# Machine-learning estimates for materials that may not exist

orthorhombic BaH$_{2}$, at a temperature of 300 K by ML-r2SCAN => isotopically pure lattice thermal conductivity 5.7 W m⁻¹ K⁻¹
Be$_{8}$Zn$_{2}$PoTe$_{9}$ (space group Cm) by ML-r2SCAN+rVV10 => κ$_{L}$ (avg., isotopically pure, 300 K, r2SCAN-BTE) 23.6 W m⁻¹ K⁻¹
SnZn$_{3}$S$_{2}$F$_{6}$ (space group P$\bar{3}$m1), at a temperature of 300 K by ML-r2SCAN => isotopically pure lattice thermal conductivity 2.50 W m⁻¹ K⁻¹
C9H14O6 (space group P21), temperature: 300 by ML-r2SCAN => κ$_{L}$ (avg., isotopically pure, 300 K, r2SCAN-BTE) 1.15 W m⁻¹ K⁻¹
ZnCd2Ge3As6 (space group I-42d), at 300 K by ML-r2SCAN => isotopically pure lattice thermal conductivity 7.4 W m⁻¹ K⁻¹
MgRbH$_{2}$F (space group P4/mmm) by ML-r2SCAN => κ$_{L}$ (avg., isotopically pure, 300 K, r2SCAN-BTE) 7.0 W m⁻¹ K⁻¹
Al$_{2}$Zn$_{3}$S$_{6}$ (space group R3), at a temperature of 300 K by ML-r2SCAN+rVV10 => isotopically pure lattice thermal conductivity 10.6 W m⁻¹ K⁻¹
LaSrON (space group Pbcm), at a temperature of 300 K by ML-r2SCAN => isotopically pure lattice thermal conductivity 5.1 W m⁻¹ K⁻¹
GaK$_{3}$Sb$_{2}$ (space group Immm), temperature: 300 by ML-r2SCAN+rVV10 => κ$_{L}$ (avg., isotopically pure, 300 K, r2SCAN-BTE) 0.66 W m⁻¹ K⁻¹
Pb$_{3}$Rh$_{2}$Zr$_{3}$Mg$_{2}$O$_{14}$ (space group Cc) by ML-r2SCAN => κ$_{L}$ (avg., isotopically pure, 300 K, r2SCAN-BTE) 1.51 W m⁻¹ K⁻¹
Cu$_{6}$Mn$_{3}$Mg$_{2}$CaO$_{12}$ (space group P2/m), at a temperature of 300 K by ML-r2SCAN+U => isotopically pure lattice thermal conductivity 10.9 W m⁻¹ K⁻¹
Be$_{2}$Sr$_{2}$N$_{2}$O (space group Cmc2$_{1}$), temperature: 300 by ML-r2SCAN => κ$_{L}$ (avg., isotopically pure, 300 K, r2SCAN-BTE) 6.7 W m⁻¹ K⁻¹
BeSrSi$_{2}$N$_{4}$ (space group I$\bar{4}$) by ML-r2SCAN => κ$_{L}$ (avg., isotopically pure, 300 K, r2SCAN-BTE) 13.3 W m⁻¹ K⁻¹
SnAl$_{2}$MgN$_{4}$ (space group I$\bar{4}$2m), temperature: 300 by ML-r2SCAN => κ$_{L}$ (avg., isotopically pure, 300 K, r2SCAN-BTE) 76 W m⁻¹ K⁻¹
K$_{2}$TeI$_{2}$Cl$_{4}$ (space group I4/m), at a temperature of 300 K by ML-r2SCAN+rVV10 => isotopically pure lattice thermal conductivity 0.45 W m⁻¹ K⁻¹
Ba3Y4O9 (space group R3) by ML-r2SCAN => κ$_{L}$ (avg., isotopically pure, 300 K, r2SCAN-BTE) 1.45 W m⁻¹ K⁻¹